Surrogate-model predictions (not simulated directly).

* Sr2InGa4Al3 (P-4m2, No. 115): ML-r2SCAN meta-GGA plasma frequency ωp 4.29 eV
* CrNiPd2 (P4/mmm, No. 123): ML-r2SCAN meta-GGA plasma frequency ωp 5.01 eV
* Ga10ON8 (P3m1): ML-r2SCAN meta-GGA plasma frequency ωp 2.23 eV
* KPtSn (Pnma): ML-r2SCAN meta-GGA plasma frequency ωp 3.65 eV
* Sc4TeO3 (P6_3/mmc, No. 194): ML-r2SCAN meta-GGA plasma frequency ωp 2.67 eV
* Mg9Al4Sn2Pd21 (R-3m, No. 166): ML-r2SCAN meta-GGA plasma frequency ωp 4.68 eV
* Zr4Sc18Al15Cu5 (P-31m): ML-r2SCAN meta-GGA plasma frequency ωp 1.82 eV
* SrCa2La3Ga4Ir (P4/mmm, No. 123): ML-r2SCAN meta-GGA plasma frequency ωp 3.09 eV
* Zr5Ti10Bi3 (R-3c, No. 167): ML-r2SCAN meta-GGA plasma frequency ωp 1.54 eV
* Al8Fe2CuNi5Sn6 (Imm2, No. 44): ML-r2SCAN meta-GGA plasma frequency ωp 3.10 eV
* Hf4CoPd (P4/mcc, No. 124): ML-r2SCAN meta-GGA plasma frequency ωp 2.35 eV
* Ca5La5Au4N4 (Ima2, No. 46): ML-r2SCAN+rVV10 plasma frequency ωp 1.98 eV